Machine-learning estimates, not calculations

We ran ML-r2SCAN+rVV10 on the interface between Ti(0001) and CuAl2-type Ta2B(101) (remark: this method has passed no lab check, and failed one on pairs that react) and found that its work of separation is 4.8 J/m2.
We ran ML-r2SCAN+rVV10 on Bi(0001) grown on NbIr3(100) and found that its work of separation is 2.8 J/m2.
When Ta4AlC3(0001) grown on Ca4As2O(101) is calculated with ML-r2SCAN+rVV10 (remark: this method failed a lab check: work of separation), the work of separation is 1.8 J/m2.
When NiS(02-21) grown on WN(10-12) is calculated with ML-r2SCAN+rVV10, the work of separation is 3.8 J/m2.
We ran ML-r2SCAN+rVV10 on R-3c Zr3O(0001) on P-31c Ti3O(0001) and found that its work of separation is 4.1 J/m2.
When the interface between Be(0001) and shcherbinaite-type V2O5(001) is calculated with ML-r2SCAN+rVV10 (remark: this method failed a lab check: a work of adhesion's change between two substrates), the work of separation is 2 J/m2.
We ran ML-r2SCAN+rVV10 on MoC(10-10) grown on tetragonal ZrO2(001) (remark: this method failed a lab check: work of separation) and found that its work of separation is 1.3 J/m2.
We ran ML-r2SCAN+rVV10 on hexagonal CdS(10-10) grown on Cu2CdSiSe4(010) and found that its work of separation is 0.8 J/m2.